# A fitted model's guesses for possibly hypothetical materials (not calculations)

Calculations on the Mg_Zr + Zr_Mg antisite pair in cubic Zr₃Mg (space group No. 223) (charge: 0) with ML-r2SCAN meta-GGA yield an E_f (close antisite pair) of 0.51 eV.
With ML-r²SCAN+U, we obtain for the H_O + O_H antisite pair in hexagonal Al₂(HAsO₃)₃ (space group No. 176) (charge: 0) an E_f (close antisite pair) of 2.86 eV.
Calculations on the Pb_Ti + Ti_Pb antisite pair in hexagonal PbTiO₃ (lead titanate) (space group No. 186) (charge: 0) with ML-r2SCAN meta-GGA yield an E_f (close antisite pair) of 2.46 eV.
Calculations on Ga and Ti on each other's sites in Ti5Ga2N3 (space group R-3m) (charge: 0) with ML-r2SCAN meta-GGA yield an E_f (close antisite pair) of 3.69 eV.
Calculations on the S_Se + Se_S antisite pair in monoclinic GeSeS (space group No. 14) (charge: 0) with ML-r²SCAN+rVV10 yield an E_f (close antisite pair) of 0.07 eV.
Calculations on Co and Pd on each other's sites in CoPd2 (space group Pnma) (charge: 0) with ML-r2SCAN meta-GGA yield an E_f (close antisite pair) of 0.28 eV.
Calculations on the Ni_Zr + Zr_Ni antisite pair in orthorhombic ZrNi₆Al₆ (space group No. 71) (charge: 0) with ML-r2SCAN meta-GGA yield an E_f (close antisite pair) of 2.36 eV.
Calculations on the Cu_Ir + Ir_Cu antisite pair in orthorhombic IrCu₃ (space group No. 62) (charge: 0) with ML-r2SCAN meta-GGA yield an E_f (close antisite pair) of -0.08 eV.
With ML-r2SCAN meta-GGA, we obtain for the Sn_Y + Y_Sn antisite pair in tetragonal YSn₄Zn₅ (space group No. 123) (charge: 0) an E_f (close antisite pair) of 1.15 eV.
Calculations on the Al_Ta + Ta_Al antisite pair in tetragonal Ta₅AlP₂ (space group No. 140) (charge: 0) with ML-r2SCAN meta-GGA yield an E_f (close antisite pair) of 2.20 eV.
With ML-r2SCAN meta-GGA, we obtain for the Ca_Mg + Mg_Ca antisite pair in trigonal SrCaMgP₂ (space group No. 156) (charge: 0) an E_f (close antisite pair) of 1.30 eV.
With ML-r2SCAN meta-GGA, we obtain for the Bi_Mo + Mo_Bi antisite pair in hexagonal Ba₂Mo₃Bi₃ (space group No. 187) (charge: 0) an E_f (close antisite pair) of 4.22 eV.
With ML-r2SCAN meta-GGA, we obtain for the Ga_Ag + Ag_Ga antisite pair in rhombohedral BaAg₂Ga (space group No. 166) (charge: 0) an E_f (close antisite pair) of 0.24 eV.
Calculations on the Rh_Ru + Ru_Rh antisite pair in orthorhombic RhRu (space group No. 51) (charge: 0) with ML-r2SCAN meta-GGA yield an E_f (close antisite pair) of -0.01 eV.
With ML-r2SCAN meta-GGA, we obtain for the C_H + H_C antisite pair in monoclinic C₁₅H₁₀KNO₅ (space group No. 4) (charge: 0) an E_f (close antisite pair) of 1.09 eV.
Calculations on the Pt_Ge + Ge_Pt antisite pair in orthorhombic Ba₃Pt₂Ge₂ (space group No. 71) (charge: 0) with ML-r2SCAN meta-GGA yield an E_f (close antisite pair) of 0.68 eV.